Machine-learning estimates, not calculations

With ML-r2SCAN+rVV10, we obtain for Pd(001) on B-ended VB2(0001) (aluminium diboride structure) (remark: this method has passed no lab check, and failed one on pairs that react) an interface separation energy of 4.3 J/m^2.
Calculations on the interface between niobium (110) and PtCoO2 (11−20) with ML-r2SCAN+rVV10 (remark: this method has passed no lab check, and failed one on pairs that react) yield an interface separation energy of 4.1 J/m^2.
With ML-r2SCAN+rVV10, we obtain for P6/mmm MgB2(10-11) on P21/m HfSe3(001) (remark: this method failed a lab check: work of separation) a work of separation per unit area of 1.1 J/m^2.
With ML-r2SCAN+rVV10, we obtain for P63/mmc NbSe2(0001) on R32 Ni3Se2(10-11) a work of separation per unit area of 0.7 J/m^2.
With ML-r2SCAN+rVV10, we obtain for orthorhombic La2TiO5 (001) covered by orthorhombic calcium zirconate (100) a work of separation per unit area of 1.7 J/m^2.
Calculations on cubic ScPt3 (110) covered by hexagonal nickel nitride (0001) with ML-r2SCAN+rVV10 yield a work of separation per unit area of 4.1 J/m^2.
Calculations on tetragonal zirconium silicate (100) covered by orthorhombic Pd3S (001) with ML-r2SCAN+rVV10 (remark: this method failed a lab check: work of separation) yield a work of separation per unit area of 0.9 J/m^2.
With ML-r2SCAN+rVV10, we obtain for cubic lithium telluride (111) covered by orthorhombic SrSi6N8 (010) a work of separation per unit area of 0.7 J/m^2.